Surrogate-model predictions

{"formula": "4H-SiC", "case": "Cl interstitial beside an Al atom occupying a C site", "xc": "estimated HSE06", "binding energy (positive if they attract) (Al_C(-1) + Cl_i(+1) → Al_C–Cl_i(0)) [eV]": 1.25}
{"formula": "monoclinic ZrO2", "case": "Ga at a Zr site paired with P at a Zr site", "xc": "ML-predicted HSE06", "association energy for Ga_Zr(0) + P_Zr(+1) → Ga_Zr–P_Zr(+1) [eV]": 0.74}
{"formula": "α-quartz SiO2", "sg": "P3221", "case": "F on O's site next to interstitial Li", "xc": "ML-HSE06", "binding energy (positive if they attract) (F_O(-1) + Li_i(-1) → F_O–Li_i(-2)) [eV]": -0.03}
{"formula": "θ-Al2O3", "case": "P_Al substitution paired with interstitial Cr", "xc": "ML-HSE06", "binding energy for P_Al(-2) + Cr_i(0) → P_Al–Cr_i(-2) [eV]": 2.2}